Estimates for ideal, clean interfaces

Formula, Theory, Remark, Ideal work of separation [J/m2]
TiAl(101) on a LiTaO3(11−20) (lithium niobate structure) substrate, ML-predicted r2SCAN+rVV10, this method failed a lab check: a work of adhesion's change between two substrates, 2.1
TeO3(12-32) on a tetragonal ZrO2(101) substrate, ML-predicted r2SCAN+rVV10, -, 1.1
MoGe2(001) on a KPrTe2(0001) substrate, ML-predicted r2SCAN+rVV10, this method failed a lab check: work of separation, 0.5
Cd(0001) on a 4H SiC(0001)A substrate, ML-predicted r2SCAN+rVV10, this method failed a lab check: work of separation, 2
InOF(011) on a Ba2ZnAs2(010) substrate, ML-predicted r2SCAN+rVV10, -, 1.4
Fm-3m Co2FeAl(111) on P6/mmm YGa2(0001), ML-predicted r2SCAN+rVV10, -, 4.1
As(0001) on a SnSb2Te4(0001) substrate, ML-predicted r2SCAN+rVV10, this method failed a lab check: work of separation, 0.3
NbAs(103) on a Ni3Ge(110) substrate, ML-predicted r2SCAN+rVV10, -, 3.3
Fm-3m Ni(110) on Fm-3m NbN(100), ML-predicted r2SCAN+rVV10, -, 2.6
F-43m InP(110) on P-43n Ag3PO4(110), ML-predicted r2SCAN+rVV10, -, 1.2
ZrW2(110) on an Au(100) substrate, ML-predicted r2SCAN+rVV10, -, 4.2
Ni(100) on a Hf3Ge(100) substrate, ML-predicted r2SCAN+rVV10, -, 4.3
Pt(110) on a SrAg5(0001) substrate, ML-predicted r2SCAN+rVV10, -, 3.4
Rh2P(111) on a TaS2(0001) substrate, ML-predicted r2SCAN+rVV10, -, 1.4
VB(010) on a ZnSe(110) substrate, ML-predicted r2SCAN+rVV10, this method failed a lab check: work of separation, 2.3
TiGa3(001) on a Bi(0001) substrate, ML-predicted r2SCAN+rVV10, -, 1.1